Q: What does ML-DFT (r2SCAN) give for tetragonal Al3Ge [P-4m2]?
A: The orientation-averaged linear expansion coefficient α(300 K) is 17.2 ppm/°C.

Q: What does ML-DFT (r2SCAN) give for monoclinic LiCeClF4 [C2/m]?
A: The K_0 is 53 GPa.